Estimates for ideal, clean interfaces

Crystal & Method & Work of separation W_sep [J/m^2] \\
\hline
orthorhombic Si2N2O(110)/tetragonal RbAlF4(001) interface & ML-predicted r²SCAN+rVV10 & 0.52 \\